Predictions of a model fitted to DFT for real and hypothetical materials (not first-principles results)

ML-r2SCAN+rVV10 run on orthorhombic Sb2 V1 (Fmm2, no. 42) finished: interband ε2 (0.75 eV) = 28.6